## GaB2O4Cl (P-1)
ML-r²SCAN+rVV10 results
mean lattice thermal conductivity with one isotope of each element at 300 K by the Boltzmann equation in r2SCAN: 6.1 W/(m K)

## Na5GaS4 (P21/m), at 300 K
ML-DFT (r2SCAN) results
isotopically pure lattice thermal conductivity: 0.90 W/(m K)

## C10H16O2 (No. 4), T/K = 300
ML-DFT (r2SCAN) results
isotopically pure lattice thermal conductivity: 1.88 W/(m K)

## H2Si2O3 (No. 148), T/K = 300
ML-DFT (r2SCAN) results
isotopically pure lattice thermal conductivity: 3.18 W/(m K)

## CoAl10O16 (R3m), at 300 K
ML-DFT (r2SCAN) results
isotopically pure lattice thermal conductivity: 24.4 W/(m K)

## CdY2O4 (No. 227)
ML-DFT (r2SCAN) results
mean lattice thermal conductivity with one isotope of each element at 300 K by the Boltzmann equation in r2SCAN: 12.1 W/(m K)

## MgSi3Se4S2Cl2 (No. 164), temperature: 300
ML-r²SCAN+rVV10 results
mean lattice thermal conductivity with one isotope of each element at 300 K by the Boltzmann equation in r2SCAN: 9.1 W/(m K)

## CsBi2Sb2PSO10 (P-1), at 300 K
ML-DFT (r2SCAN) results
isotopically pure lattice thermal conductivity: 0.75 W/(m K)